# Predictions of a model fitted to DFT for materials that may not exist (not calculations)

Cd(0001)/GaPO₄(011̄2) (berlinite structure); ML-r2SCAN+rVV10; spacing: 2.31 Å
lithium indium fluoride Li₅InF₈ (space group C2/m); ML-r2SCAN shifted to the HSE06 gap; efficiency of an ideal solar cell 0.5 μm thick by direct absorption: 0.0 %
calcium rhodium fluoride CaRhF₆ (space group R3̄m); ML-r²SCAN; electron density of states mass: 9.8 m_e
BaGeTe₃PS₂ (space group P1̄); ML-r2SCAN+rVV10 shifted to the HSE06 gap; Abbe number: 7.1